A fitted model's guesses for real and hypothetical materials (not calculations).

Formula; Space group; System; Functional; Remark; Result
Ho2AuGa2; P-6m2, No. 187; neutral vacant Ho site (Va_Ho), Ho-rich; ML-r2SCAN; -; defect formation enthalpy ΔHf 3.11 eV
La7TbAlGa7; Pm-3m; -; ML-r2SCAN+rVV10; -; modulus of rigidity 29.8 GPa
YScO3/AgTaO3 grown on PbTiO3(001); -; -; an ML model of a dielectric-dependent hybrid with spin–orbit coupling; this method failed a lab check; ΔEv (first layer relative to the second layer) -0.64 eV
a-Ge30Si4Te66; -; -; an ML model of a learned potential; -; density ρ 5.19 g cm⁻³
SrTi0.5Sn0.5O3/SrSnO3 grown on CaZrO3(001); -; -; an ML model of a dielectric-dependent hybrid with spin–orbit coupling; this method failed a lab check; ΔEc (second layer relative to the first layer) -1.13 eV
a-Al0.76Sc0.24OxNy (N/(N+O) = 0.4); -; -; ML-r2SCAN with HSE06's shift; "a learned potential made the glass; this method failed a lab check"; predicted Tauc-plot optical bandgap 4.33 eV
C2TaO3N; P1, No. 1; -; ML-HSE06; -; predicted band-gap energy 3.03 eV
Y4IrBi; F-43m, No. 216; -; ML-r2SCAN; -; modulus of rigidity 29.5 GPa
HfS2; P6_3/mmc, No. 194; Ce-on-Hf substitution (Ce_Hf); ML-r2SCAN+rVV10 with HSE06 band edges; further charges may be stable; acceptor ionization energy (0/−) 1.57 eV
(10-1) BaSrSiO4 surface; P2_1/m, No. 11; -; ML-r2SCAN; -; E_vac − E_VBM 4.28 eV
(11-1) Sr2AsN2 surface; C2/m, No. 12; from the bulk band edges; ML-r2SCAN; -; E_vac − E_VBM 2.84 eV
HoAgBi; P63/mmc; (10-10) surface; ML-r2SCAN+rVV10; -; γ_surf 0.98 J/m2